Estimates, from a fitted model

Columns: ML-estimated static dielectric constant; ML-estimated band-gap energy [eV]
RbSbO3: 8.6, 4.06
TlHI2: 13.3, 3.12
Lu0.82Eu0.18NbO4: 18.3, 4.65
EuSb2O6: 12.2, 2.80
KAl2(SH)6Cl: 5.9, 4.41
Ca0.55Sr0.45SnSiO5 (P2_1/c): 11.9, 5.07
K0.92Rb0.08SnAs: 12.7, 0.68
SrGa3.4Al0.6O7: 9.7, 4.83
Fe2SrSe4O12: 11.5, 2.43
WDy2KCl13: 6.4, 3.00
SbSn2F7: 14.7, 3.67
BaSe2O5 (barium pyroselenite): 10.8, 4.43
CaAgAsC2O6: 8.4, 3.97
Fe2.169Mn0.241Al0.36O4: 18.1, 1.93
LiTa0.65Nb0.35O3 (Pbcm): 42.8, 4.03
CrScY2O6: 17.7, 3.24
Ca2NdSbO6: 17.4, 4.08
Zn4YB3O10: 9.1, 3.94
K2WSe4 (Pnma): 8.6, 1.94
NiGa2Se4: 11.4, 1.17
CdSiSnO5: 11.1, 4.32
InCa4B3O10: 10.2, 5.16
Bi6TeSe3O20: 29.1, 3.08
CaW0.8Mo0.2O4: 10.9, 4.39
W3Fe2S9: 15.9, 0.98
BaTiAs2O8: 15.6, 3.32
Pb0.87Sn0.13Te: 437, 0.18
CoSeMoO6: 10.9, 2.81
Cs2MgP4H8Se16: 7.4, 2.37
PbTi0.79Hf0.21O3: 138, 3.79
Nb0.5P1.5O13Se4 (Pc): 11.0, 3.28
La0.2Nd0.8Sc3B4O12: 13.4, 6.07